Ni2V4Mg3O15 (space group Pmmn, #59); ML-r²SCAN+U; average linear thermal expansion coefficient at 300 K 7.6 ×10⁻⁶ K⁻¹
GaSb (111)A (F-43m) deposited on Be2AsN3 (100) (Cmc21); ML-r²SCAN+rVV10 with HSE06 band edges; valence-band offset (film minus the substrate) 2.68 eV